Properties predicted by machine learning for known or invented materials (not calculations):

ML-r²SCAN and r²SCAN+rVV10 predicts that Ag2SeS4 in P1 has an ε(0) of 10.0.